# Values estimated by a neural network for known or invented materials

## non-crystalline As$_{43}$Hf$_9$Se$_{48}$
ML-r2SCAN+rVV10 results
remark: a learned potential made the glass
formation energy: -0.2 eV per atom

## amorphous Bi53Si36Ti11 oxide
ML-r2SCAN+rVV10 results
remark: a learned potential made the glass
formation energy: -2.2 eV per atom